Estimated by a model fitted to DFT

At the estimated DFT-HSE06 level, a Li–Te defect pair (Li_Si–Te_Si) in diamond cubic Si [#227] shows a binding energy (positive if they attract) (Li_Si(-1) + Te_Si(+1) → Li_Si–Te_Si(0)) of 1.89 eV.

At the ML-DFT-HSE06 level, a Ga–Li defect pair (Ga_Al–Li_Al) in α-Al2O3 [#167] shows a binding energy (positive if they attract) (Ga_Al(0) + Li_Al(-2) → Ga_Al–Li_Al(-2)) of 0.05 eV.

According to surrogate DFT-HSE06, a C–K defect pair (C_Si–K_Si) in quartz (SiO2) [#154] has a binding energy (positive if they attract) (C_Si(0) + K_Si(0) → C_Si–K_Si(0)) of 2.16 eV.

At the ML-predicted DFT-r2SCAN level, Mn migration by the vacancy mechanism in CoSi2 [Fm-3m] (fluorite-type, on Si's site, paired with a vacancy of Si) shows a migration barrier of 1.88 eV.

According to ML-predicted DFT-HSE06, a Br–Na defect pair (Br_O–Na_i) in tetragonal HfSiO4 [#141] has a binding energy (positive if they attract) (between neutral defects) of 2.43 eV.

At the surrogate DFT-HSE06 level, a Ta–Mn defect pair (Ta_Hf–Mn_i) in monoclinic HfO2 [#14] shows a binding energy (positive if they attract) (Fermi level at the host's own trapped hole's level) of -1.31 eV.

According to ML-DFT-r2SCAN, migration of the F_C–V_C pair in hexagonal SiC [#186] (4H, q = +1) has a migration barrier of 3.92 eV.

At the ML-DFT-HSE06 level, an Y–Co defect pair (Y_Ga–Co_i) in CuAu-I ordered In0.5Ga0.5As (atomically ordered alloy) shows a binding energy (positive if they attract) (Fermi level at the valence band's top) of 0.12 eV.

At the ML-estimated DFT-HSE06 level, B on Ga's site next to Ca on Zn's site in InGaZnO4 [P2/m] (an ordered alloy) shows a binding energy (positive if they attract) (B_Ga(0) + Ca_Zn(0) → B_Ga–Ca_Zn(0)) of 0.31 eV.

According to ML-predicted DFT-HSE06, a Mn–vacancy defect pair (Mn_Al–V_Al) in 2H-AlN (remark: shallow levels aren't counted) has a transition level above valence band (+1/0) of 1.44 eV.

At the ML-estimated DFT-HSE06 level, a Ge–P defect pair (Ge_Ga–P_Ga) in hexagonal GaN shows a binding energy (positive if they attract) (between neutral defects) of 0.27 eV.

At the estimated DFT-HSE06 level, a N–Mn defect pair (N_As–Mn_i) in cubic GaAs shows a binding energy (positive if they attract) (N_As(0) + Mn_i(+1) → N_As–Mn_i(+1)) of 0.38 eV.

According to surrogate DFT-HSE06, a S–Sr defect pair (S_O–Sr_Sc) in cubic Sc2O3 [#206] (remark: shallow levels aren't counted) has a transition level above valence band (+5/+3) of 0.47 eV.

According to estimated DFT-HSE06, C on O's site next to F on O's site in rutile SnO2 [P42/mnm] has a binding energy (positive if they attract) (C_O(-1) + F_O(+1) → C_O–F_O(0)) of 0.72 eV.

According to ML-estimated DFT-HSE06, a K–Ti defect pair (K_Zr–Ti_Zr) in monoclinic ordered Hf0.5Zr0.5O2 [#7] (atomically ordered alloy) (remark: shallow levels aren't counted) has a transition level below conduction band (+1/0) of 4.54 eV.

At the ML-estimated DFT-HSE06 level, a F–Fe defect pair (F_S–Fe_i) in molybdenite (MoS2) [#194] shows a binding energy (positive if they attract) (F_S(0) + Fe_i(0) → F_S–Fe_i(0)) of 0.9 eV.